Approximate values from a learned model for possibly hypothetical materials

Within ML-r2SCAN+rVV10, the (10-14) surface plane of Gd2TeBr2 (R-3m, No. 166) is found to have a work function of 3.25 eV. Within ML-HSE06 + SOC, AlSb/Cd0.6875Mg0.3125Te on Zn0.5Cd0.5Se(001) (remark: this method failed a lab check) is found to have a valence-band edge of the first layer above that of the second layer of 0.50 eV. Within ML-r2SCAN, Nb3In on AlGaN2(0001) is found to have an interface energy of 0.34 J/m². the c-BN (001)/HfC interface was studied in ML-r2SCAN with HSE06 band edges (remark: this method failed a lab check), where its Schottky barrier Φ_n equals 2.93 eV. TaMnFeGe (F-43m, No. 216) was studied in ML-r2SCAN, where its formation energy from the elements equals -0.09 eV atom⁻¹. Within ML-r2SCAN+rVV10, Rb2AcSbTe4 (P2/m, No. 10) is found to have an effective hole mass of 1.11 m0. a GaSb/In0.25Al0.75As0.6875Sb0.3125 heterostructure grown on InAs(001) was studied in ML-HSE06 + SOC (remark: this method failed a lab check), where its conduction-band edge of the second layer above that of the first layer equals 0.08 eV. Within ML-HSE06, Li3FeIn2O6 (C2/m) is found to have an estimated band-gap energy of 3.68 eV. Within ML-r2SCAN, MnTlF6 (P2/c, No. 13) is found to have an effective hole mass of 2.75 m0. The (131) surface plane of ZnIn3SnP5 (C222, No. 21) (from the bulk band edges) was studied in ML-r2SCAN, where its ionization potential equals 5.26 eV. The (0001) surface plane of TiNbMo (P3m1, No. 156) was studied in ML-r2SCAN, where its surface energy γ equals 2.49 J/m². Within ML-r2SCAN+rVV10, Cs3Ag3Po2S4O3 (Cm, No. 8) is found to have a formation energy from the elements of -0.84 eV atom⁻¹. Within ML-r2SCAN, Cu3Ni2Zn3 (I4/mmm, No. 139) is found to have a plasma energy ħω_p of 6.65 eV. Within an ML model of a dielectric-dependent hybrid + SOC, a BiAlxSc1−xO3 (x = 0.5)/BaSnxTi1−xO3 (x = 0.25) heterostructure grown on Ba0.5Ca0.5SnO3(001) (remark: this method failed a lab check) is found to have a valence-band edge of the first layer above that of the second layer of 0.66 eV. Within ML-r2SCAN+rVV10, AgMg (110) deposited on MnP-type IrSi (010) (remark: this method failed a lab check) is found to have an interfacial work of separation of 2.77 J/m². Ni2CuHf (I4/mmm, No. 139) was studied in ML-r2SCAN, where its rigidity modulus equals 69 GPa. Sc2MgCu3 (Cmmm, No. 65) was studied in ML-r2SCAN, where its B_0 equals 88 GPa. Within ML-HSE06, Li incorporated on the Mg sublattice (LiMg) in chalcopyrite magnesium germanium phosphide (remark: further charges may be stable) is found to have an acceptor level (0/-1) above E_v of 0.09 eV. Within ML-PBE0, SrAl2O(LuO3)2 (R32, No. 155) (remark: without LO-TO splitting) is found to have a maximum zone-center phonon frequency (no LO-TO splitting) of 916 1/cm. Within ML-r2SCAN, quasi-harmonic to first order, Nd4Ga3Sb9 (I-42d, No. 122) is found to have a mean linear thermal expansion coefficient at 300 K from r2SCAN of 13.3 10⁻⁶/K. Within ML-r2SCAN, CaPt7 (Fm-3m) is found to have a formation energy from the elements of -0.33 eV atom⁻¹. Within ML-r2SCAN+rVV10, bilayer NiI2 (remark: this method failed a lab check) is found to have a work of adhesion of 0.228 J/m². Within ML-r2SCAN, Rh8SbTe2 (Immm) is found to have a formation energy from the elements of -0.15 eV atom⁻¹. Within ML-r2SCAN+rVV10, GeSn4S5 (Immm) is found to have a rigidity modulus of 33.9 GPa.